- monoclinic BaNiNbZn [C2/m]: ML-r²SCAN interband ε2 at 0.5 eV 47